Rough figures, taken from calculations and perturbed at random.

Approximate r²SCAN with HSE06 band edges puts the φBn for NiSi2 on top of GaAs(110) (remark: this method failed a lab check: a barrier's change between two contacts on one III–V crystal; this method failed a lab check: a barrier's change between two nitrides or other such compounds on Si or Ge) at 0.34 eV.
Modelling In substituting for Si in plane 3 (site 2, 4 Si neighbors) at the a-Ti0.50Si0.50/Si interface, sample 9 with approximate r²SCAN (VASP, relaxed, spin orbit: False), one finds that the change in n-type Schottky barrier height is 0.17 eV.
The approximate r²SCAN+rVV10 with HSE06 band edges prediction for the conduction band offset ΔEc (positive if lower in HfS2) of PtSSe on HfS2 is 0.68 eV.
Density functional theory with approximate r²SCAN puts the impurity energy difference (AlAs bulk minus GaAs bulk) for Bi in place of As at the interface of AlAs on GaAs(001) (1.56×10¹⁴ per cm²) at about 0.4 eV.
Checked the approximate r²SCAN energy of the highest saddle point for an impurity jump for diffusion of the Ca_Y-Va_Y complex in bixbyite Y2O3 (Ia-3, cubic, q=-4) (remark: The guest and the vacancy have formal charges of one sign, so they may repel, and be kept together only by the definition) and got 1.86 eV.
For S interstitial migration in zinc-blende BAs (F-43m, cubic, q=0), approximate HSE06 gives the Em (3D) as 1.08 eV.
The table lists the approximate r²SCAN metastable (2-/-) level relative to the valence band maximum for the P–Al complex (P_Si–Al_Si) in zircon-type HfSiO4 (remark: Al_Si–P_Si(-2) has rearranged away from the named sites) as 4.00 eV.
The table lists the approximate r²SCAN E_form(vacancy) for diffusion of the Ti_W-Va_W complex in bcc W (Im-3m, cubic) as 3.84 eV.
[approximate r²SCAN] The lowest total energy found for defects 3.23 Å apart minus that of the nearest pair in the 0 charge state for the As–Al complex (As_N–Al_Ga) in wurtzite GaN is -0.18 eV.
For the H–vacancy complex (H_i–Va_Be) in α-BeO, the approximate HSE06 binding energy of the complex (neutral pair from neutral constituents, energy released on pairing) is about 7.2 eV.
